1. KTaxNb1−xO3 (x = 0.5)/PbHfxTi1−xO3 (x = 0.5) heterojunction, pseudomorphic on LaScO3(001): an ML model of a dielectric-dependent hybrid with spin–orbit coupling (remark: this method failed a lab check) hole barrier from KTa0.5Nb0.5O3 into PbHf0.5Ti0.5O3 -0.78 eV
2. β-(AlxGa1−x)2O3 (x = 0.375)/β-Al0.25In0.25Ga1.5O3 heterojunction, pseudomorphic on β-In0.25Ga1.75O3(001): an ML model of a dielectric-dependent hybrid with spin–orbit coupling (remark: this method failed a lab check) hole barrier from β-Al0.75Ga1.25O3 into β-Al0.25In0.25Ga1.5O3 -0.02 eV
3. CaZrxHf1−xO3 (x = 0.5)/CaHfO3 heterojunction, pseudomorphic on SrTiO3(001): an ML model of a dielectric-dependent hybrid with spin–orbit coupling (remark: this method failed a lab check) hole barrier from CaZr0.5Hf0.5O3 into CaHfO3 -0.03 eV
4. La0.5Bi0.5LuO3/SrHfO3 on PbHf0.75Ti0.25O3(001): an ML model of a dielectric-dependent hybrid with spin–orbit coupling (remark: this method failed a lab check) hole barrier from La0.5Bi0.5LuO3 into SrHfO3 1.31 eV
5. NaTaxSb1−xO3 (x = 0.25)/BaSnxGe1−xO3 (x = 0.5) heterojunction, pseudomorphic on KTa0.5Nb0.5O3(001): an ML model of a dielectric-dependent hybrid with spin–orbit coupling (remark: this method failed a lab check) hole barrier from NaTa0.25Sb0.75O3 into BaSn0.5Ge0.5O3 -0.44 eV
6. LaAl0.75Sc0.25O3/PbZrO3 on SrTiO3(001): an ML model of a dielectric-dependent hybrid with spin–orbit coupling (remark: this method failed a lab check) hole barrier from LaAl0.75Sc0.25O3 into PbZrO3 -0.93 eV
7. β-AlxIn1−xGaO3 (x = 0.75)/β-(AlxGa1−x)2O3 (x = 0.25) heterojunction, pseudomorphic on β-AlGaO3(010): an ML model of a dielectric-dependent hybrid with spin–orbit coupling (remark: this method failed a lab check) hole barrier from β-Al0.75In0.25GaO3 into β-Al0.5Ga1.5O3 -0.01 eV
8. β-Al0.5In0.25Ga1.25O3/β-AlGaO3 heterojunction, pseudomorphic on β-Al0.5Ga1.5O3(010): an ML model of a dielectric-dependent hybrid with spin–orbit coupling (remark: this method failed a lab check) hole barrier from β-Al0.5In0.25Ga1.25O3 into β-AlGaO3 0.13 eV
9. LaAlxLu1−xO3 (x = 0.5)/Ca0.5Pb0.5Sn0.5Ti0.5O3 heterojunction, pseudomorphic on KNbO3(001): an ML model of a dielectric-dependent hybrid with spin–orbit coupling (remark: this method failed a lab check) hole barrier from LaAl0.5Lu0.5O3 into Ca0.5Pb0.5Sn0.5Ti0.5O3 -0.80 eV
10. β-(AlxGa1−x)2O3 (x = 0.375)/β-(AlxIn1−x)2O3 (x = 0.75) heterojunction, pseudomorphic on β-AlGaO3(010): an ML model of a dielectric-dependent hybrid with spin–orbit coupling (remark: this method failed a lab check) hole barrier from β-Al0.75Ga1.25O3 into β-Al1.5In0.5O3 0.24 eV
11. BaTiO3/LaScO3 heterojunction, pseudomorphic on Ba0.5Ca0.5HfO3(001): an ML model of a dielectric-dependent hybrid with spin–orbit coupling (remark: this method failed a lab check) hole barrier from BaTiO3 into LaScO3 0.40 eV
12. Y0.5Bi0.5ScO3/Ba0.5Sr0.5TiO3 on LaAl0.75Sc0.25O3(001): an ML model of a dielectric-dependent hybrid with spin–orbit coupling (remark: this method failed a lab check) hole barrier from Y0.5Bi0.5ScO3 into Ba0.5Sr0.5TiO3 0.88 eV
13. LaScO3/PbZr0.25Ti0.75O3 on Sr0.5Ca0.5Zr0.75Ti0.25O3(001): an ML model of a dielectric-dependent hybrid with spin–orbit coupling (remark: this method failed a lab check) hole barrier from LaScO3 into PbZr0.25Ti0.75O3 -1.01 eV
14. BaxPb1−xTiO3 (x = 0.5)/KxNa1−xTaO3 (x = 0.5) heterojunction, pseudomorphic on NaNbO3(001): an ML model of a dielectric-dependent hybrid with spin–orbit coupling (remark: this method failed a lab check) hole barrier from Ba0.5Pb0.5TiO3 into K0.5Na0.5TaO3 1.32 eV
15. BaZrO3/PbTiO3 on BaHf0.5Ti0.5O3(001): an ML model of a dielectric-dependent hybrid with spin–orbit coupling (remark: this method failed a lab check) hole barrier from BaZrO3 into PbTiO3 -1.37 eV
16. K0.5Na0.5Ta0.25Nb0.75O3/BaHfxTi1−xO3 (x = 0.25) heterojunction, pseudomorphic on LaAl0.5In0.5O3(001): an ML model of a dielectric-dependent hybrid with spin–orbit coupling (remark: this method failed a lab check) hole barrier from K0.5Na0.5Ta0.25Nb0.75O3 into BaHf0.25Ti0.75O3 0.02 eV